Within ML-r²SCAN+rVV10, Hg₂MnFr₈Br₈Cl₆ (space group Cmmm, no. 65) is found to have a SOC-corrected formation energy of -1.7 eV per atom.